Rough figures, taken from calculations and perturbed at random.

For α-BaCu₂Se₂ (101) on top of InSe (0001) [P6₃/mmc], the Ev(BaCu₂Se₂) - Ev(InSe) expected from approximate r2SCAN+rVV10 with HSE06 band edges is 0.7 eV.
Estimated Ev(Ba₂NF) - Ev(SrHfO₃) for rhombohedral Ba₂NF (10-14) on top of orthorhombic SrHfO₃ (101) (approximate r2SCAN+rVV10 with HSE06 band edges): 2.47 eV.
As for cubic MgSe₂ (110) on top of trigonal CuScS₂ (11-20), the Ev(MgSe₂) - Ev(CuScS₂) with approximate r2SCAN+rVV10 with HSE06 band edges comes out at about -0.02 eV.
With exchange and correlation described by approximate r2SCAN+rVV10 with HSE06 band edges, the Ev(CdS) - Ev(CrGeTe₃) for hexagonal CdS (10-10) on top of rhombohedral CrGeTe₃ (0001) is -0.80 eV.
Within approximate r2SCAN+rVV10 with HSE06 band edges, the Ev(CuPN₂) - Ev(ZrSe₂) for chalcopyrite-type CuPN₂ (110) on top of trigonal ZrSe₂ (0001) comes to about 0.02 eV.
With approximate r2SCAN+rVV10 with HSE06 band edges, the Ev(InAs) - Ev(Ca₂Ta₂O₇) for cubic InAs (110) on top of cubic pyrochlore Ca₂Ta₂O₇ (110) is about 2.06 eV.
For a system consisting of cubic BP (110) on top of tetragonal SnO (001), the approximate r2SCAN+rVV10 with HSE06 band edges Ev(BP) - Ev(SnO) is about -0.7 eV.
For Imma Zn2SnO4(100) [spinel (110)] on Pnma YF3(010), the Ev(Zn₂SnO₄) - Ev(YF₃) at the approximate r2SCAN+rVV10 with HSE06 band edges level of theory is 4.05 eV.
The predicted Ev(KLaTe₂) - Ev(InP) for rhombohedral KLaTe₂ (10-14) on top of cubic InP (110), using approximate r2SCAN+rVV10 with HSE06 band edges, is about -0.1 eV.
Approximate r2SCAN+rVV10 with HSE06 band edges puts the Ev(Nb₂O₅) - Ev(BaNiF₆) for monoclinic Nb₂O₅ (111) on top of rhombohedral BaNiF₆ (10-10) at 3.0 eV.
The Ev(C) - Ev(CuCrO₂) for Fd-3m C(111) on R-3m CuCrO2(1-102), according to approximate r2SCAN+rVV10 with HSE06 band edges, is about 0.3 eV.
